Surrogate-model predictions

At the ML-estimated r2SCAN+rVV10 level, the F4̄3m gallium antimonide (100)/Fd3̄m zinc gallate (100) interface shows an ideal work of separation (W_sep) of 1.7 J/m^2. At the ML-estimated r2SCAN+rVV10 level, the Imm2 Cu₂SnTe₃(101)/P3̄m1 tin disulfide (0001) interface (remark: this method failed a lab check: work of separation) shows an ideal work of separation (W_sep) of 0.4 J/m^2. At the ML-estimated r2SCAN+rVV10 level, Cmcm HfGe2(010) on Fd-3m LuIr2(111) shows an ideal work of separation (W_sep) of 3.9 J/m^2. At the ML-estimated r2SCAN+rVV10 level, lithium(110)/rock salt-structured potassium chloride (001) (remark: this method failed a lab check: a work of adhesion's change between two substrates) shows a separation work of 0.3 J/m^2. According to ML-estimated r2SCAN+rVV10, the Pm3̄m LaMg(110)/R3m nickel(II) sulfide (022̄1) interface has an ideal work of separation (W_sep) of 3 J/m^2. According to ML-estimated r2SCAN+rVV10, Fm-3m TiN(100) on I41md TaP(101) has an ideal work of separation (W_sep) of 1.4 J/m^2. At the ML-estimated r2SCAN+rVV10 level, the Fm3̄m iridium(111)/P6/mmm ThIr₅(0001) interface shows an ideal work of separation (W_sep) of 5.5 J/m^2. According to ML-estimated r2SCAN+rVV10, the P6₃/mmc InGaO₃(0001)/Fm3̄m xenon(111) interface has an ideal work of separation (W_sep) of 0.2 J/m^2. At the ML-estimated r2SCAN+rVV10 level, the Fm3̄m calcium(111)/P6̄m2 niobium nitride (101̄0) interface shows an ideal work of separation (W_sep) of 2.5 J/m^2. According to ML-estimated r2SCAN+rVV10, the Pnma dicobalt silicide (100)/Cmc2₁ Gd₃GaO₆(110) interface (remark: this method failed a lab check: work of separation) has an ideal work of separation (W_sep) of 1.7 J/m^2. At the ML-estimated r2SCAN+rVV10 level, the Pmn2₁ Cu₃AsS₄(010)/F4̄3m gallium antimonide (110) interface shows an ideal work of separation (W_sep) of 0.8 J/m^2. According to ML-estimated r2SCAN+rVV10, the P4₂/mnm molybdenum dioxide (101)/Fddd titanium disilicide (010) interface has an ideal work of separation (W_sep) of 2.4 J/m^2. According to ML-estimated r2SCAN+rVV10, the Fm3̄m nickel disilicide (111)/Pm3̄m SrHg(100) interface has an ideal work of separation (W_sep) of 2.2 J/m^2. At the ML-estimated r2SCAN+rVV10 level, C2/c LaNbO4(010) on Pna21 CdP2(110) shows an ideal work of separation (W_sep) of 0.7 J/m^2. At the ML-estimated r2SCAN+rVV10 level, the Pmmn copper monotelluride (001)/Fm3̄m lead selenide (100) interface (remark: this method failed a lab check: work of separation) shows an ideal work of separation (W_sep) of 0.3 J/m^2. According to ML-estimated r2SCAN+rVV10, the Fm3̄m cesium hexachloroplumbate(IV) (100)/I4/mmm calcium peroxide (001) interface has an ideal work of separation (W_sep) of 0.2 J/m^2. At the ML-estimated r2SCAN+rVV10 level, the Fm3̄m tantalum carbide (100)/P6₃/mmc trititanium aluminide (101̄0) interface shows an ideal work of separation (W_sep) of 3.3 J/m^2. According to ML-estimated r2SCAN+rVV10, the I4₁/amd tin(101)/Pnma ZrPtGe(001) interface has an ideal work of separation (W_sep) of 2.3 J/m^2. At the ML-estimated r2SCAN+rVV10 level, the Fm3̄m calcium(110)/P6̄2m tantalum nitride (101̄1) interface shows an ideal work of separation (W_sep) of 2.2 J/m^2. According to ML-estimated r2SCAN+rVV10, I4/mcm W2B(211) on Fm-3m Ag(100) has an ideal work of separation (W_sep) of 2.7 J/m^2. At the ML-estimated r2SCAN+rVV10 level, the Immm CsS(010)/R3̄m RbLaSe₂(0001) interface shows an ideal work of separation (W_sep) of 0.2 J/m^2. At the ML-estimated r2SCAN+rVV10 level, the P6/mmm LaCu₂(101̄1)/P6/mmm tantalum diboride (101̄2) interface shows an ideal work of separation (W_sep) of 3 J/m^2. At the ML-estimated r2SCAN+rVV10 level, the P3̄m1 Ba₅Nb₄O₁₅(0001)/P4/nmm lanthanum oxybromide (001) interface shows an ideal work of separation (W_sep) of 0.3 J/m^2. According to ML-estimated r2SCAN+rVV10, I4/mcm Cr5B3(101) on F-43m GaAs(100) (remark: this method failed a lab check: work of separation) has an ideal work of separation (W_sep) of 3.4 J/m^2.